rhombohedral AlCo₄Te₈ (R3m); ML-r2SCAN; predicted band gap 0.00 eV
monoclinic MgNb₂O₆ (C2/c), N_O center; ML-HSE06 (remark: further charges may be stable); transition level above valence band (0/-1) 1.95 eV